Estimates, from a fitted model

Columns: ML-estimated refractive index; ML-estimated linear thermal expansion coefficient [×10⁻⁶ K⁻¹]; ML-estimated band gap [eV]; ML-estimated formation enthalpy [eV/atom]
I3 Ni1 Rb1: 2.11 31.1 1.48 -0.86
BaFeCdBr7: 2.02 21.5 2.30 -1.35
Br6 H8 Si2 Te1 (space group Fm3̄m): 1.82 34.2 3.85 -0.42
H24 Ni1 O18 Sb2 (space group P3): 1.57 26.2 4.42 -1.11
Bi2 Cl7 Cs1: 1.97 28.1 3.26 -1.31
Cd2CO3F2: 1.70 15.5 4.64 -1.82
Cs4Hg0.2Pb0.8Te4HO0.5: 2.42 28.6 1.10 -0.90
Cr5 F21 Tb2: 1.55 10.7 3.90 -3.35
Br1 Ca7 F19 Sr3: 1.48 21.0 9.46 -4.14
Na2HgI4: 1.95 32.4 2.84 -0.96
Ca1 Ga2 O6 Ti1: 2.05 9.2 3.70 -2.79
Br1 Ca1 Ni1 O3 Sm1: 2.04 14.1 2.83 -2.70
Fe1 K1 O4 Ti1: 1.96 11.1 2.26 -2.49
CaTi2Al2O8 (space group Pnma): 1.88 6.6 4.20 -3.38
F9 I3 Na2 Sr3 Ti1: 1.66 20.8 2.82 -3.22
Al2 Ge1 Mg2 Se8 Ti1: 2.71 12.3 1.47 -1.10
Al3 Cr2 O17 Tl4 Tm3: 2.17 9.6 2.18 -2.59
Ca1 O7 Sn1 Ti2: 2.20 8.6 3.40 -2.98
Nd2Pb3Cd18O27: 2.27 11.4 2.13 -1.48
Cd2 Cr7 Cs2 Ni2 O20: 2.19 10.4 1.35 -1.94
MgNi2V2O8: 2.06 9.1 2.24 -2.19
Ca₀.₆₉₀₁Sr₀.₃₃₉₉Mn₀.₈₄Mg₀.₁₁₅Fe₀.₀₁₅C₂O₆: 1.69 13.2 4.41 -2.21
Nb0.86Ta0.14BO4: 2.28 4.4 4.25 -2.88
K2Ni2Mo3O12: 1.83 18.1 2.65 -1.93
F4 Hg1 K2: 1.46 22.6 4.63 -2.39
ordered Rb₁.₅Li₁.₅AlF₆: 1.38 26.5 10.49 -3.51
Ba₀.₂₅₉Sr₀.₃₃₆Ca₀.₃₂₄Mg₀.₀₈₁F₂: 1.46 19.3 10.11 -4.17
F1 Na1 Nb2 O6 Sr1: 1.98 13.4 3.54 -3.05
Ag1 Cl6 Cs3 Fe1: 1.69 27.1 2.88 -1.74
B₂N₀.₈₇₂₂O₀.₀₁₇₈: 2.23 6.2 3.36 -0.71
Al1 Ca3 P3: 2.86 12.7 1.81 -1.23
CaMoF8: 1.48 20.0 4.67 -3.00